formula; symmetry; system; functional; remark; result
Zr2Pt2GaBi; No. 122; vanadium dopant on a Bi site, in the growth that favours it most; ML-r2SCAN with HSE06 band edges; further charges may be stable; formation energy with Fermi level in mid gap 1.9 eV
BaSrMgWO6; No. 216; vacant Mg site, in the growth that favours it most; ML-r2SCAN with HSE06 band edges; further charges may be stable; formation energy with Fermi level in mid gap 1.2 eV
Mg2Al2Te3Se; No. 5; vacant Mg site, in the growth that favours it most; ML-r2SCAN+rVV10 with HSE06 band edges; further charges may be stable; formation energy with Fermi level in mid gap 1.1 eV
AgCd2AlS4; No. 121; Mn dopant on a Cd site, in the growth that favours it most; ML-r2SCAN+rVV10 with HSE06 band edges; further charges may be stable; formation energy with Fermi level in mid gap -0.1 eV
KCa23Zr3TaO32; No. 38; Ca-on-Zr antisite, in the growth that favours it most; ML-r2SCAN with HSE06 band edges; further charges may be stable; formation energy with Fermi level in mid gap 0.0 eV
Ca13Zr4O21; No. 194; Y dopant on a Zr site, in the growth that favours it most; ML-r2SCAN with HSE06 band edges; further charges may be stable; formation energy with Fermi level in mid gap 0.0 eV
BeZnSi2P4; No. 82; Cu dopant on a Zn site, in the growth that favours it most; ML-r2SCAN with HSE06 band edges; further charges may be stable; formation energy with Fermi level in mid gap 0.3 eV
Zn3SeS2; No. 9; Cu interstitial defect, in the growth that favours it most; ML-r2SCAN with HSE06 band edges; further charges may be stable; formation energy with Fermi level in mid gap 1.5 eV
ordered Ga0.75Al0.25N; No. 8; vanadium dopant on an Al site; an ML model of the study of a defect (r2SCAN, against HSE06's band edges, with one trapped carrier's self-interaction removed); further charges may be stable; defect's formation energy in mid-gap, under the growth that favours it 1.1 eV
ScSbSe3; No. 1; Sc-on-Se antisite, in the growth that favours it most; ML-r2SCAN with HSE06 band edges; further charges may be stable; formation energy with Fermi level in mid gap 3.4 eV
TiSnO4; No. 8; Cu dopant on a Sn site, in the growth that favours it most; ML-r2SCAN with HSE06 band edges; further charges may be stable; formation energy with Fermi level in mid gap 1.2 eV
GaSe; No. 160; S dopant on a Se site, in the growth that favours it most; ML-r2SCAN+rVV10 with HSE06 band edges; further charges may be stable; formation energy with Fermi level in mid gap 0.1 eV
BaHfSe2S; No. 62; native Se interstitial, in the growth that favours it most; ML-r2SCAN+rVV10 with HSE06 band edges; further charges may be stable; formation energy with Fermi level in mid gap 1.4 eV
Cs2AgGe3Sb; No. 198; vacant Ge site, in the growth that favours it most; ML-r2SCAN with HSE06 band edges; further charges may be stable; formation energy with Fermi level in mid gap 1.1 eV
Ge8Se7S; P-1; interstitial Co, in the growth that favours it most; ML-r2SCAN+rVV10 with HSE06 band edges; further charges may be stable; formation energy with Fermi level in mid gap 2.0 eV
ZnP2O6; No. 15; Ho dopant on an O site, in the growth that favours it most; ML-r2SCAN with HSE06 band edges; further charges may be stable; formation energy with Fermi level in mid gap 4.5 eV
LiNdSe2; No. 166; N dopant on a Se site; an ML model of the study of a defect (r2SCAN+rVV10, against HSE06's band edges, with one trapped carrier's self-interaction removed); further charges may be stable; defect's formation energy in mid-gap, under the growth that favours it 1.5 eV
BaLaAuTeSe2; No. 63; K dopant on a Ba site, in the growth that favours it most; ML-r2SCAN+rVV10 with HSE06 band edges; further charges may be stable; formation energy with Fermi level in mid gap -0.2 eV
Mg3P2; No. 137; Au dopant on a Mg site; an ML model of the study of a defect (r2SCAN, against HSE06's band edges, with one trapped carrier's self-interaction removed); further charges may be stable; defect's formation energy in mid-gap, under the growth that favours it 1.7 eV
CsLa(CO3)2; No. 15; native La interstitial, in the growth that favours it most; ML-r2SCAN with HSE06 band edges; further charges may be stable; formation energy with Fermi level in mid gap 4.5 eV
CaCuP; No. 194; Pt dopant on a P site, in the growth that favours it most; ML-r2SCAN with HSE06 band edges; further charges may be stable; formation energy with Fermi level in mid gap 1.4 eV
Li4AlNbO6; No. 5; vacant O site, in the growth that favours it most; ML-r2SCAN with HSE06 band edges; further charges may be stable; formation energy with Fermi level in mid gap -0.2 eV
SrTaBr7; No. 205; Li dopant on a Sr site, in the growth that favours it most; ML-r2SCAN with HSE06 band edges; further charges may be stable; formation energy with Fermi level in mid gap 0.8 eV
ordered BeTe0.75Se0.25; No. 115; Bi dopant on a Se site; an ML model of the study of a defect (r2SCAN, against HSE06's band edges, with one trapped carrier's self-interaction removed); further charges may be stable; defect's formation energy in mid-gap, under the growth that favours it 1.3 eV
Ra2AcSbO6; R-3; Ra vacancy, in the growth that favours it most; ML-r2SCAN with HSE06 band edges; further charges may be stable; formation energy with Fermi level in mid gap -0.2 eV
AgAlSeS; Cc; As on S's site, in the growth that favours it most; ML-r2SCAN with HSE06 band edges; further charges may be stable; formation energy with Fermi level in mid gap 1.0 eV
Zn8TeSe2S5; I-4; Te vacancy, in the growth that favours it most; ML-r2SCAN with HSE06 band edges; further charges may be stable; formation energy with Fermi level in mid gap 2.0 eV
AlNbO4; C2/m; Si on Al's site; an ML model of the study of a defect (r2SCAN, against HSE06's band edges); further charges may be stable; defect's formation energy in mid-gap, under the growth that favours it -0.6 eV
Cu2Ga2SeS3; No. 5; Ni dopant on a Ga site, in the growth that favours it most; ML-r2SCAN with HSE06 band edges; further charges may be stable; formation energy with Fermi level in mid gap 0.1 eV
PtSiSb; No. 61; vacant Pt site, in the growth that favours it most; ML-r2SCAN with HSE06 band edges; further charges may be stable; formation energy with Fermi level in mid gap 2.9 eV
Ca2TiGeP4; I-4; Er on Ca's site, in the growth that favours it most; ML-r2SCAN with HSE06 band edges; further charges may be stable; formation energy with Fermi level in mid gap 1.0 eV
YTaO4; No. 52; native O interstitial, in the growth that favours it most; ML-r2SCAN with HSE06 band edges; further charges may be stable; formation energy with Fermi level in mid gap 2.1 eV